A fitted model's guesses for possibly hypothetical materials

Li4Be3O5 (Imm2) was studied in ML-r2SCAN shifted to the HSE06 gap, where its estimated absorption onset relative to the band gap equals 0.458 eV. Tm3Ni21B12Pd2 (R-3m) was studied in ML-DFT-r2SCAN, where its interband contribution to ε_2 at 1 eV equals 38.1. Within ML-r2SCAN+rVV10, C8H2I3ClO4Pb (P3_1) is found to have an electron effective mass along [001] of 2.50 m_e. Hf3TaFe4 (P4/mmm) was studied in ML-DFT-r2SCAN, where its stiffness matrix element C44 equals 64.8 GPa.